Estimated by a model fitted to DFT

{"compound": "P6422 TaSi2(0001) on Pm-3m ScPt3(111)", "method": "ML-r²SCAN+rVV10", "interfacial work of separation [J/m^2]": 4.44}
{"compound": "TiH2(112)/Y2C(0001) interface", "method": "ML-r²SCAN+rVV10", "interfacial work of separation [J/m^2]": 2.08}